The following values are all machine-learning estimates of the named functional's results, rather than calculations or measurements. Some random noise has been added.

For the (N_i–V_O) defect complex in hafnium oxide (No. 29), we find the ML-estimated HSE06 hybrid DFT association energy for neutral pair from neutral constituents (energy released on pairing) to be 7.0 eV.
ML-estimated HSE06 hybrid DFT puts the binding energy (neutral defects, > 0 is attractive) for the Na_i–P_O pair in α-quartz GeO2 at about 2.5 eV.
We consider the V_Zn–O_i complex in cubic ZnS, for which the ML-estimated HSE06 hybrid DFT Eb (energy cost of separating the pair) for neutral pair from neutral constituents is 2.1 eV.
Based on ML-estimated HSE06 hybrid DFT, the E_b (positive = bound) for neutral defects for the Au–Pd complex (Au_i–Pd_W) in 2H-WSe2 is estimated at 1.73 eV.
